Estimated by a model fitted to DFT

[ML-DFT-HSE06] 4H-carborundum, Cr–Au defect pair (Cr_i–Au_C): binding energy (positive if they attract) (Au_C(-1) + Cr_i(+1) → Au_C–Cr_i(0)) = 2.17 eV